ML estimates for materials that may not exist (not simulated directly)

crystal & space group & case & theory & remark & transition level ε(+1/0) measured from the VBM [eV] \\
\hline
AgBiSe2 & R-3m & Al on Bi's site & ML-r2SCAN+rVV10 with HSE06 band edges & further charges may be stable & 0.01 \\
Lu1 O3 Sc1 & Pnma, orthorhombic & Sc self-interstitial & ML-r2SCAN with HSE06 band edges & further charges may be stable & 5.29 \\